crystal, theory, remark, hole barrier from the first layer into the second [eV]
"junction between GaAs and AlP0.0625As0.9375, coherently strained to (001)-oriented InP", ML-HSE06 + spin-orbit coupling, this method failed a lab check, 0.59